At the ML-r2SCAN level, the Hf-Cu-Al compound HfCu$_{4}$Al$_{8}$ (I4/mmm) shows a reflectivity at 650 nm of 63.7 %.
According to ML-r2SCAN shifted to the HSE06 gap, Sr$_{2}$CdGe$_{2}$O$_{7}$ (P-42$_{1}$m) has a Δn(λ → ∞) of 0.0178.
According to ML-r2SCAN with HSE06 band edges, F$_{\mathrm{Se}}$ in bytízite (Cu$_{3}$SbSe$_{3}$) (at the allowed chemical potentials that minimize its formation energy) (remark: further charges may be stable) has an E$_{form}$ at the VBM (q = -1) of 2.28 eV.
At the ML-r2SCAN level, HfSn2Au (P4/mmm) shows an energy of cohesion of 4.23 eV per atom.